# A fitted model's guesses for possibly hypothetical materials (not first-principles results)

With ML-HSE06, we obtain for TlH₂AsO₃ in Pna2₁, no. 33 an estimated least direct gap with spin-orbit coupling of 4.64 eV.
Calculations on Si3Sn6Ge3Se19 in P21/c with ML-r2SCAN+rVV10 yield an estimated least direct gap with spin-orbit coupling of 0.83 eV.
Calculations on Sr₄YSb₂RhO₁₂ in Cm, no. 8 with ML-HSE06 yield an estimated least direct gap with spin-orbit coupling of 3.04 eV.
Calculations on ThOS in P4/nmm, no. 129 with ML-r2SCAN yield an estimated least direct gap with spin-orbit coupling of 1.38 eV.
Calculations on Cs₃Rb₂Br₅ in Immm, no. 71 with ML-HSE06 yield an estimated least direct gap with spin-orbit coupling of 5.27 eV.
Calculations on K₂PtI₂Br₄ in I4/mmm, no. 139 with ML-HSE06 yield an estimated least direct gap with spin-orbit coupling of 1.43 eV.
With ML-HSE06, we obtain for GdTa₇O₁₉ in P6̄c2, no. 188 an estimated least direct gap with spin-orbit coupling of 4.76 eV.
Calculations on KTeF₆ in P2₁/c, no. 14 with ML-r2SCAN yield an estimated least direct gap with spin-orbit coupling of 1.30 eV.